formula & space group & functional & predicted band-gap energy [eV] \\
\hline
IrAs2C3O3F13 & P-1 & ML-HSE06 & 3.89 \\